Zr<sub>2</sub>Sc<sub>2</sub>GaNi<sub>3</sub>Pt<sub>4</sub> in P4/mmm by ML-r2SCAN → interband part of Im ε(ω) at a photon energy of 3 eV 16.8
BaRh<sub>3</sub>Cu<sub>2</sub> in P6/mmm by ML-r2SCAN → interband part of Im ε(ω) at a photon energy of 3 eV 11.5
ZrPdAgZn in F-43m by ML-r2SCAN → interband part of Im ε(ω) at a photon energy of 3 eV 10.7
Ba<sub>3</sub>Ni<sub>4</sub>Ga<sub>2</sub> in C2/m by ML-r2SCAN → interband part of Im ε(ω) at a photon energy of 3 eV 9.1
Sr2YPd4P3 in P-4m2 by ML-r2SCAN → interband part of Im ε(ω) at a photon energy of 3 eV 9.0
CaLa<sub>3</sub>Y<sub>2</sub> in F-43m by ML-r2SCAN → interband part of Im ε(ω) at a photon energy of 3 eV 7.42
SmNiAs<sub>2</sub> in Cmcm by ML-r2SCAN → interband part of Im ε(ω) at a photon energy of 3 eV 12.1
Al<sub>2</sub>RhPbSi in P-1 by ML-r2SCAN → interband part of Im ε(ω) at a photon energy of 3 eV 19.2